Machine-learning estimates, not calculations

crystal; system; theory; remark; ε(0/-1) above the valence band maximum [eV]
monoclinic HfO2; Re_Hf-N_i complex; ML-estimated HSE06; shallow levels aren't counted; 3.45